Estimated by a model fitted to DFT

{"compound": "Cmcm HfGe2(010) on P-3m1 SiTe2(0001)", "method": "estimated r2SCAN+rVV10", "work of separation (WoS) [J/m²]": 1.76}
{"compound": "RhTe(10-11) on top of In(101)", "method": "estimated r2SCAN+rVV10", "work of separation (WoS) [J/m²]": 2.06}
{"compound": "LiZn(100) on top of BaCl2(100)", "method": "estimated r2SCAN+rVV10", "remark": "this method failed a lab check: work of separation", "work of separation (WoS) [J/m²]": 0.46}
{"compound": "I4/m Ti4O5(101) on I-42d CuBS2(101)", "method": "estimated r2SCAN+rVV10", "remark": "this method failed a lab check: work of separation", "work of separation (WoS) [J/m²]": 2.4}